Calculated results with some random noise added

Formula, Symmetry, System, Theory, Remark, Result
monoclinic ZrO2, "P21/c, No. 14", pair made of Zr-site Y and Zr-site Ge, approximate hybrid DFT (HSE06), the host may rearrange around Ge_Zr–Y_Zr(+1), E_bind for Ge_{Zr}[+1] + Y_{Zr}[0] ⇌ (Ge_{Zr}–Y_{Zr})[+1] (positive means attraction) 0.16 eV
rhombohedral LaAlO3, -, pair made of O-site N and O-site N, approximate hybrid DFT (HSE06), -, ε(+3/+2) − E_v 1.74 eV
rhombohedral YOF, -, "vacancy-assisted diffusion of substitutional Si on Y sites, q = -2", approximate DFT (r2SCAN), -, migration barrier within the (0 0 1) plane 3.42 eV
monoclinic HfO2, -, "vacancy-assisted diffusion of substitutional La on Hf sites, q = -5", approximate DFT (r2SCAN), -, migration energy along [0 0 1] 2.95 eV